Machine-learning estimates for real and hypothetical materials (not calculations):

When a (312̄) slab of monoclinic Ca₆Se₅O (C2/m) (from the bulk band edges) is calculated with ML-hybrid DFT (HSE06), the ionization potential is 5.0 eV.